Sr6Al5Ga10Ag9(001) (No. 115) was studied in ML-r²SCAN, where its work function equals 3.1 eV.
Mg3CaTi4O12 (Im-3m) was studied in ML-r²SCAN, where its elastic shear modulus equals 115 GPa.